Estimated by a model fitted to DFT

[ML-estimated HSE06] wurtzite GaN, Zr atom occupying a Ga site beside Mn in place of one Ga atom (remark: shallow levels aren't counted): ε(+1/0) referenced to the valence band edge = 1.2 eV
[estimated HSE06] silicon, Ag at a Si site paired with B on the Si site: complex binding energy for total charge 0 = 0.64 eV
[surrogate HSE06] hexagonal BN, Sc occupying one B site as a nearest neighbour of the Sn-on-B substitution (remark: shallow levels aren't counted): ε(+1/-1) referenced to the valence band edge = 3.35 eV
[ML-predicted HSE06] diamond-cubic Ge (space group Fd-3m), Al-on-Ge substitution and one In atom in place of a host Ge atom on neighbouring sites (remark: shallow levels aren't counted): transition level below conduction band (0/-1) = 0.6 eV